Machine-learning estimates, not calculations

{"formula": "Pm-3m RuAl(100) on R3c Ag3AsS3(11-20)", "xc": "ML-predicted r2SCAN+rVV10", "remark": "this method failed a lab check: work of separation", "work of separation (WoS) [J m⁻²]": 3.09}
{"formula": "F-43m BN(110) on Cmcm DyCl3(001)", "xc": "ML-predicted r2SCAN+rVV10", "work of separation (WoS) [J m⁻²]": 0.27}
{"formula": "BaNbO3(110)/TbTe(100) interface", "xc": "ML-predicted r2SCAN+rVV10", "work of separation (WoS) [J m⁻²]": 0.97}
{"formula": "I4/mmm Gd2BiO2(001) on Fd-3m HfW2(100)", "xc": "ML-predicted r2SCAN+rVV10", "work of separation (WoS) [J m⁻²]": 3.37}